Surrogate-model predictions

At the ML-predicted r2SCAN level, vacancy-assisted Re on C sites (with V_C) with charge -1 in 4H-SiC shows a migration energy of 4.05 eV.